Estimates for ideal, clean interfaces

Within ML-estimated r2SCAN+rVV10, the P-3m1 Ag2F(01-11)/I4_1/amd BaCu2O2(101) interface (remark: this method failed a lab check: work of separation) is found to have an interfacial work of separation of 0.9 J/m2. Within ML-estimated r2SCAN+rVV10, Fd-3m MgRh2O4(100) on Fm-3m SnF3(100) is found to have an interfacial work of separation of 1.5 J/m2. Within ML-estimated r2SCAN+rVV10, the R-3m CaCN2(01-12)/P2_1/m HfSe3(10-1) interface is found to have an interfacial work of separation of 0.7 J/m2. the P2_1/m MoTe2(001)/P6/mmm LaCu2(10-11) interface was studied in ML-estimated r2SCAN+rVV10, where its interfacial work of separation equals 1.2 J/m2. the Cmcm VB(010)/P-3m1 La2O2Se(0001) interface was studied in ML-estimated r2SCAN+rVV10 (remark: this method failed a lab check: work of separation), where its interfacial work of separation equals 1.8 J/m2. P63/mmc Nd(0001) on Pnnm RuAs2(001) was studied in ML-estimated r2SCAN+rVV10 (remark: this method failed a lab check: work of separation), where its interfacial work of separation equals 3.3 J/m2. Within ML-estimated r2SCAN+rVV10, the Fd-3m YPt2(111)/Fd-3m YIr2(111) interface is found to have an interfacial work of separation of 4.8 J/m2. the P6_3/mmc Ti(10-11)/P-3m1 BaMg2As2(0001) interface was studied in ML-estimated r2SCAN+rVV10 (remark: this method failed a lab check: work of separation), where its interfacial work of separation equals 1.8 J/m2.